A fitted model's guesses for materials that may not exist:

diamond(001) with a FeB₄ overlayer by ML-r²SCAN with HSE06 band edges (remark: this method failed a lab check) => electron barrier 4.55 eV
CdTe(001) with a Ti₃Pt₅ overlayer by ML-r²SCAN with HSE06 band edges (remark: this method failed a lab check) => electron barrier 0.53 eV
AlP(110) with an α-FeSi₂ overlayer by ML-r²SCAN with HSE06 band edges (remark: this method failed a lab check) => electron barrier 0.67 eV
4H-SiC(0001̄) with a VGe₂ overlayer by ML-r²SCAN with HSE06 band edges (remark: this method failed a lab check) => electron barrier 1.85 eV
Ga₂AsP(001) with an ErGa₂ overlayer by ML-r²SCAN with HSE06 band edges (remark: this method failed a lab check; 4f levels left out) => electron barrier 0.84 eV
Si(001) with a TiS overlayer by ML-r²SCAN with HSE06 band edges (remark: this method failed a lab check) => electron barrier 0.38 eV
ScB12 on Si(001), with segregated Sr by ML-r²SCAN with HSE06 band edges (remark: this method failed a lab check) => electron barrier 0.18 eV
InAs(001) with a ScNiSi overlayer by ML-r²SCAN with HSE06 band edges (remark: this method failed a lab check) => electron barrier -0.52 eV
Si(001) with a VP overlayer, with Sn segregation by ML-r²SCAN with HSE06 band edges (remark: this method failed a lab check) => electron barrier 0.53 eV
ZrZn2 on AlN(000-1) by ML-r²SCAN with HSE06 band edges (remark: this method failed a lab check) => electron barrier 2.80 eV
TaIr on 6H-SiC(000-1) by ML-r²SCAN with HSE06 band edges (remark: this method failed a lab check) => electron barrier 0.87 eV
AlAs(001) with a TiPdGe overlayer by ML-r²SCAN with HSE06 band edges (remark: this method failed a lab check) => electron barrier 0.80 eV
Si(001) with a PdSb₂ overlayer, with N segregation by ML-r²SCAN with HSE06 band edges (remark: this method failed a lab check) => electron barrier 0.66 eV
β-Ga₂O₃(001) with a RuGa overlayer by ML-r²SCAN with HSE06 band edges (remark: this method failed a lab check) => electron barrier 0.85 eV
NbO on ZnTe(001) by ML-r²SCAN with HSE06 band edges (remark: this method failed a lab check) => electron barrier 1.44 eV
HfPt3 on GaAs(001) by ML-r²SCAN with HSE06 band edges (remark: this method failed a lab check) => electron barrier 0.65 eV
Si(111) with an YB₂ overlayer by ML-r²SCAN with HSE06 band edges (remark: this method failed a lab check) => electron barrier 0.40 eV
GaN(0001) with a MoNi₄ overlayer by ML-r²SCAN with HSE06 band edges (remark: this method failed a lab check) => electron barrier 1.17 eV
TiNi3 on CdTe(110) by ML-r²SCAN with HSE06 band edges (remark: this method failed a lab check) => electron barrier -0.02 eV
4H-SiC(0001̄) with a Be₄B overlayer by ML-r²SCAN with HSE06 band edges (remark: this method failed a lab check) => electron barrier 1.95 eV
3C-SiC(001) with a ScP overlayer by ML-r²SCAN with HSE06 band edges (remark: this method failed a lab check) => electron barrier 0.34 eV
V3B2 on O-terminated diamond(110) by ML-r²SCAN with HSE06 band edges (remark: this method failed a lab check) => electron barrier 3.06 eV
Si(110) with a TiFe overlayer by ML-r²SCAN with HSE06 band edges (remark: this method failed a lab check) => electron barrier 0.35 eV
AlAs(110) with a LaPt₅ overlayer by ML-r²SCAN with HSE06 band edges (remark: this method failed a lab check) => electron barrier 0.94 eV
Ca5Sb3 on 4H-SiC(0001) by ML-r²SCAN with HSE06 band edges (remark: this method failed a lab check) => electron barrier 1.00 eV
GaN(0001) with an AuGa₂ overlayer by ML-r²SCAN with HSE06 band edges (remark: this method failed a lab check) => electron barrier 0.93 eV
ZnO(0001) with a La₃In overlayer by ML-r²SCAN with HSE06 band edges (remark: this method failed a lab check) => electron barrier -0.26 eV
GaN(0001) with a Zr₂Ni overlayer by ML-r²SCAN with HSE06 band edges (remark: this method failed a lab check) => electron barrier 0.67 eV
AlGaSb₂(110) with an ErS overlayer by ML-r²SCAN with HSE06 band edges (remark: this method failed a lab check; 4f levels left out) => electron barrier 0.64 eV
O-terminated diamond(001) with a NiGe overlayer by ML-r²SCAN with HSE06 band edges (remark: this method failed a lab check) => electron barrier 3.32 eV
Si(110) with a HfNi₂Si₂ overlayer by ML-r²SCAN with HSE06 band edges (remark: this method failed a lab check) => electron barrier 0.51 eV
CoAl on AlN(0001) by ML-r²SCAN with HSE06 band edges (remark: this method failed a lab check) => electron barrier 2.61 eV